amorphous Si58Sc42 oxynitride with 28% N by ML-r²SCAN (remark: a learned potential made the glass) -> formation energy per atom (ΔE<sub>f</sub>) -2.65 eV per atom
SnCa<sub>2</sub>CsS<sub>4</sub>Cl (space group I4/mcm) by ML-r2SCAN and r2SCAN+rVV10 -> static dielectric constant ε<sub>0</sub> 9.8